ML-hybrid DFT (HSE06) predicts that Cs2KAu3As2 in R-3m, No. 166 has an estimated band gap Eg of 1.76 eV. ML-DFT (r2SCAN) predicts that Au5B2In2 in C2/m, No. 12 has an E_f of 0.00 eV per atom. ML-hybrid DFT (HSE06) gives AgNbO2F2 in P2_1/c, No. 14 an electronic dielectric constant of 3.73. ML-r2SCAN+U gives CdMn2UO6 in P1, No. 1 (remark: without LO-TO splitting) an ω_max(Γ) of 663 1/cm. ML-RPBE predicts that the (110) G-phase Hf6Co16Ge7 surface has an adsorption energy of atomic carbon at the GGA-RPBE level of 0.82 eV. ML-DFT (r2SCAN) gives AlN(000-1) contacted by FePt a specific interfacial energy of 2.41 J/m^2. ML-r2SCAN+rVV10 predicts that the neutral Ag vacancy (VAg) in Sr3Dy2ScAg3Te9 in Cmcm, No. 63 (Ag-rich) has a defect formation energy of 0.38 eV. ML-r2SCAN with HSE06 band edges gives Sr on Zn's site in Sr2ZnO3 in Cmc21 (in the growth that favours it most) (remark: further charges may be stable) a defect formation energy at mid-gap of 1.30 eV. ML-r2SCAN+rVV10 predicts that amorphous 26.7In2O3-26Ga2O3-47.3CaO (mol%) (remark: a learned potential made the glass) has a mass per unit volume of 5.17 g/cm3. ML-hybrid DFT (HSE06) predicts that CsYGeI6 in P312 has an electronic dielectric constant of 3.86. ML-r2SCAN on a learned potential's paths gives Ge migration by the vacancy mechanism in Mn4GaSi6Ge3 in I-4 (path: the easiest) an activation energy for migration of 1.14 eV. ML-r2SCAN+rVV10 predicts that FrCoAmS3 in Cmcm, No. 63 has an E_f of -1.42 eV per atom. ML-r2SCAN+rVV10 gives the (0001) Na2Pd3Sb2O12 surface in P-1, No. 2 an ionization energy of 6.13 eV. ML-HSE06 + spin-orbit coupling predicts that In0.1875Ga0.8125As/Si0.84375Ge0.15625 on Ge(001) (remark: this method failed a lab check) has a VBM of In0.1875Ga0.8125As relative to Si0.84375Ge0.15625 of 0.04 eV. ML-DFT (r2SCAN) gives the (211) V2WOs surface in Fm-3m, No. 225 a work function of 4.17 eV. ML-hybrid DFT (HSE06) predicts that KCu2ScGa2S6 in P6_3/m, No. 176 has an electronic dielectric constant of 5.43. ML-DFT (r2SCAN) gives MnCo2Rh6 in P-31m, No. 162 an E_f of -0.03 eV per atom. ML-DFT (r2SCAN) gives the a-SiO2/a-HfO2 heterostructure with a ternary oxide interlayer of 50 cation% Tm and 50 cation% Sr (remark: a learned potential made the glass; this method failed a lab check; the HfO2 is largely crystalline) a shift in threshold voltage of -0.763 V. ML-DFT (r2SCAN) gives a Nb3Si gate electrode on HfO2, with 4.5 interfacial O atoms per nm² (remark: a learned potential made the glass) an unrelaxed interfacial separation energy per unit area of 3.27 J/m^2. ML-r2SCAN, quasi-harmonic to first order gives ordered NaNbSe1.5S0.5 in P3m1, No. 156 a r2SCAN-calculated average linear thermal expansivity at T = 300 K of 12.5 ppm/K. ML-hybrid DFT (HSE06) gives Si substituting for Sn (SiSn) in ordered MgSnAs1.5P0.5 in C2, No. 5 (remark: further charges may be stable) a charge-state transition level (0/1-) referenced to the VBM of 2.00 eV. ML-r2SCAN with HSE06 band edges predicts that As on Ni's site in AgNiAsS3 in P212121 (in the growth that favours it most) (remark: further charges may be stable) has a defect formation energy at mid-gap of 1.14 eV. ML-DFT (r2SCAN) predicts that the (101) NaBiTe2 surface in I-42d, No. 122 has a surface energy γ of 0.19 J/m^2. ML-DFT (r2SCAN) predicts that ZrSn2S4 in Pbam, No. 55 has an electronic dielectric constant of 8.4. ML-DFT (r2SCAN) predicts that a dilute S solute in Pd in Fm-3m has a solution energy relative to the elemental solute of 0.29 eV. ML-DFT (r2SCAN) gives KLiTh2O5 in I4/mcm, No. 140 a CBM effective mass of 1.53 m_0. ML-HSE06 + spin-orbit coupling gives In0.5Ga0.5As/In0.5625Al0.375Ga0.0625As0.625P0.375 on InP(001) (remark: this method failed a lab check) a VBM of In0.5Ga0.5As relative to In0.5625Al0.375Ga0.0625As0.625P0.375 of 0.31 eV. ML-DFT (r2SCAN) gives Co9Pt3W4 in C2, No. 5 an average linear thermal expansion coefficient at 300 K of 8.9 ppm/K. ML-DFT (r2SCAN) gives Sc2NbInC in P4/mmm a plasma frequency ωp of 3.22 eV. ML-r2SCAN+rVV10 predicts that SbMn2FeTe4 in I-42m, No. 121 has an estimated band gap Eg of 0.30 eV. ML-DFT (r2SCAN) gives NaBaHgGeS4 in I-4, No. 82 a CBM effective mass of 0.52 m_0. ML-r2SCAN with HSE06 band edges gives GaN(0001) contacted by IrGa (remark: this method failed a lab check) an n-type SBH of 0.99 eV.